crystal & symmetry & case & method & result \\
\hline
Ti$_2$ZrC$_3$ & P$\bar{3}$m1, trigonal & (01$\bar{1}$2) face & ML-r2SCAN meta-GGA & surface energy γ 1.69 J/m^2 \\
AgZnS$_2$O$_8$ & P$\bar{1}$, triclinic & (001) face, from the bulk band edges & ML-r2SCAN meta-GGA & ionization potential 7.96 eV \\
P4/nmm BiOF(001) on F-43m ScNiSb(110) & - & - & ML-r2SCAN+rVV10 with HSE06 band edges & valence band offset ΔE$_v$ (positive if lower in ScNiSb) -4.00 eV \\
YRhFe & P4/nmm & - & ML-r2SCAN meta-GGA & plasma energy ħω_p 3.23 eV \\